These calculated values have been blurred a little, so none is exact

* α-Al2O3, C-on-O substitution as a nearest neighbour of the N_O substitutional defect: approximate HSE06 complex binding energy, C_O(+1) + N_O(0) → C_O–N_O(+1) 2.89 eV
* alpha-quartz SiO2, F_O-Ge_Si pair: approximate HSE06 transition level for 0/-1 relative to the VBM 4.85 eV
* SiC, +1 state of B in interstitial configuration, 4H: approximate r2SCAN rate-limiting migration barrier (within the (0 0 1) plane) 0.46 eV
* YOF (R-3m), interstitial calcium diffusion, rhombohedral, charge +2: approximate r2SCAN (remark: In r2SCAN the search met a form with two or more host atoms on other elements' sites, 2.2 eV under the path's top) migration barrier (in all three dimensions) 3.49 eV
* wurtzite GaN, Li on the Ga site beside Ca in place of one Ga atom: approximate HSE06 defect-pair binding energy for Ca_Ga(-1) + Li_Ga(-1) → Ca_Ga–Li_Ga(-2) -0.18 eV
* ZB GaAs, Se on As's site next to Si on Ga's site: approximate HSE06 binding energy with the Fermi level at the valence band's top -0.47 eV
* ZrSiO4 (I41/amd), single H interstitial immediately neighbouring the V_Si defect: approximate HSE06 (remark: the host may rearrange around v_Si–H_i(0)) 0/-3 level, VBM-referenced 2.25 eV
* β-Ga2O3, interstitial Ga beside Zn on the Ga site: approximate HSE06 pair binding energy (Zn_Ga(-1) + Ga_i(+3) → Zn_Ga–Ga_i(+2)) 2.2 eV
* diamond, mobile interstitial Co with charge 0, unpaired electrons: 1: approximate r2SCAN migration energy (in all three dimensions) 0.48 eV
* cubic Sc2O3 (Ia-3), aluminum at a scandium site: approximate HSE06 transition level above valence band (+1/0) 0.72 eV
* bixbyite In2O3, Mo on the In sublattice next to a single Mg atom replacing In: approximate HSE06 binding energy associated with Mg_In(-1) + Mo_In(+3) → Mg_In–Mo_In(+2) 1.17 eV
* zinc-blende InP (F-43m), Sn on In's site next to a vacancy of P: approximate HSE06 binding energy (positive if they attract) (Sn_In(+1) + v_P(-1) → Sn_In–v_P(0)) 0.76 eV